Output of a DFT surrogate.

Compound & Symmetry & Method & Maximum on-site magnetic moment [Bohr magnetons] \\
\hline
BeFeIr & Imm2 & ML-DFT-r2SCAN & 3.04 \\